an amorphous SiO2/HfO2 gate stack with 75% Ti–25% Sm oxide dipole layer was studied in ML-DFT-r2SCAN (remark: a learned potential made the glass; this method failed a lab check; the HfO2 is largely crystalline), where its threshold shift equals -0.159 V.

Within ML-DFT-r2SCAN, ErBi on AlGaAs2(001) is found to have an interface energy of 0.14 J/m².

Within ML-DFT-HSE06, BaAl2ZnO5 in Pnma, No. 62 is found to have an electronic permittivity of 3.06.

Within ML-DFT-r2SCAN, LiScGeO4 in Imma, No. 74 is found to have a mean lattice thermal conductivity with one isotope of each element at 300 K by the Boltzmann equation in r2SCAN of 11.2 W/(m K).